Output of a DFT surrogate for materials that may not exist (not first-principles results):

Task: estimate the ML-HSE06 result for the NbFeO2F4(110) surface in Cmmm, no. 65 (from the bulk band edges).
Answer: ionisation energy 9.87 eV

Q: What does ML-r2SCAN give for the Ga2SiO5(110) surface in Pnnm, no. 58 (from the bulk band edges)?
A: The ionisation energy is 9.34 eV.

Q: What does ML-HSE06 give for the Sr3InO3P(10-10) surface in P6_3/mmc, no. 194 (from the bulk band edges)?
A: The ionisation energy is 3.52 eV.

Q: What does ML-HSE06 give for the Sn2PoSe6(201) surface in C2/m, no. 12 (from the bulk band edges)?
A: The ionisation energy is 6.04 eV.

Task: estimate the ML-r²SCAN+U result for the CrLi6F8(001) surface in I4/mmm, no. 139 (from the bulk band edges).
Answer: ionisation energy 3.45 eV

Q: What does ML-r2SCAN give for the Cr2SrCs2O8(01-12) surface in R-3m, no. 166 (from the bulk band edges)?
A: The ionisation energy is 6.67 eV.

Task: estimate the ML-r2SCAN result for the BeNaAs(11-24) surface in P6_3/mmc, no. 194 (from the bulk band edges).
Answer: ionisation energy 4.35 eV

Q: What does ML-HSE06 give for the La5O2NSe4(201) surface in C2/m, no. 12 (from the bulk band edges)?
A: The ionisation energy is 5.15 eV.

Task: estimate the ML-r²SCAN+rVV10 result for the AgBaLiGeS4(312) surface in I-4, no. 82 (from the bulk band edges).
Answer: ionisation energy 5.04 eV

Task: estimate the ML-r²SCAN+U result for the SnNiMgO4(110) surface in Imma, no. 74 (from the bulk band edges).
Answer: ionisation energy 5.63 eV

Q: What does ML-r2SCAN give for the chromium sesquisulfide(11-23) surface in R-3, no. 148 (from the bulk band edges)?
A: The ionisation energy is 5.77 eV.

Q: What does ML-HSE06 give for the Rh2Na2GeS6(001) surface in C2/m, no. 12 (from the bulk band edges)?
A: The ionisation energy is 3.39 eV.

Q: What does ML-r²SCAN+U give for the MoWO6(01-12) surface in R3, no. 146 (from the bulk band edges)?
A: The ionisation energy is 8.89 eV.

Q: What does ML-HSE06 give for the In2LiNaTe4(130) surface in I-4, no. 82 (from the bulk band edges)?
A: The ionisation energy is 5.93 eV.

Task: estimate the ML-HSE06 result for the SnSr2Se2S2(111) surface in Ama2, no. 40 (from the bulk band edges).
Answer: ionisation energy 5.98 eV

Q: What does ML-r²SCAN+rVV10 give for the (001) surface of RbK3Te2 in C2/m (from the bulk band edges)?
A: The ionisation energy is 3.29 eV.

Task: estimate the ML-HSE06 result for the Al4Sr3O9(100) surface in P-1, no. 2 (from the bulk band edges).
Answer: ionisation energy 6.21 eV

Q: What does ML-HSE06 give for the (101) surface of BaSrTiO4 in Pnma (from the bulk band edges)?
A: The ionisation energy is 5.87 eV.

Task: estimate the ML-r²SCAN+U result for the MoFeF6(22-1) surface in P2/c, no. 13 (from the bulk band edges).
Answer: ionisation energy 7.08 eV

Task: estimate the ML-HSE06 result for the AgPS2(10-14) surface in R-3m, no. 166 (from the bulk band edges).
Answer: ionisation energy 5.25 eV

Task: estimate the ML-r²SCAN+U result for the (100) surface of FeVAsO6 in P42nm (from the bulk band edges).
Answer: ionisation energy 7.73 eV

Task: estimate the ML-r2SCAN result for the Ca2OS(10-17) surface in R-3m, no. 166 (from the bulk band edges).
Answer: ionisation energy 4.80 eV

Q: What does ML-r²SCAN+rVV10 give for the Si2Sn6GeS12(210) surface in Pnma, no. 62 (from the bulk band edges)?
A: The ionisation energy is 5.49 eV.

Q: What does ML-r²SCAN+U give for the BiLaO3(100) surface in Pnma, no. 62 (from the bulk band edges)?
A: The ionisation energy is 5.17 eV.